Machine-learning estimates, not calculations

| crystal | space group | system | theory | E_bind for P_{N}^0 + Sr_{Ga}^0 -> (P_{N}-Sr_{Ga})^0 (isolated defects minus complex) [eV] |
|---|---|---|---|---|
| wurtzite GaN | P63mc | P on N's site next to Sr on Ga's site | ML-estimated hybrid DFT (HSE06) | 0.08 |